Mo8P5 on H-terminated diamond(001)
functional: ML-r²SCAN
interface energy: 1.9 J/m^2

glassy Ca$_{0.82}$Ti$_{0.18}$O$_{1.18}$
functional: ML-r2SCAN+rVV10
remark: a learned potential made the glass
ΔE$_f$: -3.2 eV per atom

Dy2SiO5 [C2/c]
functional: ML-r2SCAN+U
remark: without LO-TO splitting
ω$_{max}$(Γ): 1004 cm-1

SrCaCuF$_6$ [Cmce]
functional: ML-r2SCAN and HSE06
ε(0): 7

LuCdAsSe [P3m1], V$_\text{Se}^{0}$, Se-rich
functional: ML-r2SCAN+rVV10
formation energy: 3.5 eV

Mg2SnO4 [P4122], interstitial H
functional: ML-DD-RSH-CAM
remark: further charges may be stable
(0/-) level relative to the valence band maximum: 6.4 eV

(110)-oriented TeW$_7$ surface [Im$\bar{3}$m]
functional: ML-RPBE
RPBE adsorption energy of H: -0.6 eV

hexagonal ThIr$_5$(0001) with a trigonal MgCl$_2$(0001) overlayer
functional: ML-r2SCAN+rVV10
remark: this method failed a lab check
W$_{sep}$: 0.4 J/m^2

GaSb$_{0.625}$As$_{0.375}$/In$_{0.75}$Ga$_{0.25}$As$_{0.9375}$P$_{0.0625}$ interface, (001) orientation, at the in-plane lattice constant of InP
functional: ML-HSE06+SOC
remark: this method failed a lab check
valence band step from In$_{0.75}$Ga$_{0.25}$As$_{0.9375}$P$_{0.0625}$ to GaAs$_{0.375}$Sb$_{0.625}$: 0.5 eV

Cu$_6$GeSi [P4/mmm]
functional: ML-r²SCAN
formation energy from the elements: 0.0 eV per atom

h-BN monolayer contacted by Td-WTe$_2$
functional: ML-r2SCAN+rVV10
unrelaxed W$_{sep}$: 0.2 J/m^2

(10$\bar{1}$)-oriented PbBi$_7$GaY$_7$O$_{24}$ surface [P1]
functional: ML-r²SCAN
specific surface energy: 0.7 J/m^2

ErCoO3 [I4mm]
functional: ML-r²SCAN
shear modulus of elasticity: 113 GPa

glassy In$_{0.78}$Si$_{0.14}$Sn$_{0.08}$O$_{1.61}$
functional: ML-r²SCAN
remark: a learned potential made the glass
static k value: 14

Mg$_3$Cu$_7$Ga$_2$ [I4/mmm]
functional: ML-r²SCAN
plasma energy ħω_p: 7.2 eV

LiMn$_2$(ScO$_4$)$_3$ [R$\bar{3}$c]
functional: ML-r2SCAN+U
formation energy from the elements: -2.3 eV per atom

MgSc$_2$F$_8$ [C2/m]
functional: ML-r²SCAN
bulk modulus: 109 GPa

Bi$_{12}$NiO$_{20}$ [C2]
functional: ML-r2SCAN+U and HSE06
ε(0): 41

tetragonal Cu$_2$CdGeSe$_4$(103)/tetragonal SnO$_2$(100) heterostructure
functional: ML-r2SCAN+rVV10 with HSE06 band edges
valence band step from SnO$_2$ to Cu$_2$CdGeSe$_4$: 2.9 eV

YCu$_2$Si$_2$ [I4/mmm], Cu_Si + Si_Cu antisite pair, charge: 0
functional: ML-r²SCAN
energy required to interchange two atoms on nearby lattice sites: 1.6 eV

(11$\bar{2}$0)-oriented CsIn$_2$TlAs surface [R3m]
functional: ML-r2SCAN+rVV10
work function Φ: 3.3 eV

bilayer NbTe2
functional: ML-r2SCAN+rVV10
remark: this method failed a lab check
work of separation W$_{sep}$: 0.45 J/m^2

KNiBO$_3$ [P2$_1$3]
functional: ML-HSE
optical dielectric constant: 2.7

(10$\bar{1}$1)-oriented Ti$_5$Mo$_2$ surface [R$\bar{3}$m]
functional: ML-r²SCAN
work function Φ: 3.6 eV

Ba$_2$Ga(OH)$_7$ [C2/c]
functional: ML-HSE
predicted E$_{gap}$: 6.0 eV

Ti$_5$Hf$_3$Bi [P6$_3$/mcm]
functional: ML-r²SCAN
predicted E$_{gap}$: 0.0 eV

monolayer ZrSe3 on NiAl(110)
functional: ML-r2SCAN+rVV10
unrelaxed W$_{sep}$: 1.3 J/m^2

Pd$_4$Pt$_7$Cu [P$\bar{3}$m1]
functional: ML-r²SCAN
bulk modulus: 235 GPa

glassy Ga$_{11}$Ge$_{44}$In$_{20}$S$_{25}$
functional: ML-r²SCAN
remark: a learned potential made the glass
static k value: 25

C9H4Cl6O4 [P21]
functional: ML-G0W0 with spin-orbit coupling
predicted E$_{gap}$: 6.1 eV

cubic ZrO$_2$(110) contacted by orthorhombic Ru$_2$Si(001)
functional: ML-r2SCAN+rVV10 with HSE06 band edges
remark: this method failed a lab check
Schottky barrier height for electrons: 1.4 eV

Li(110) on an Y$_2$Si$_2$O$_7$(111) substrate
functional: ML-r2SCAN+rVV10 with HSE06 band edges
Schottky barrier height for electrons: 1.2 eV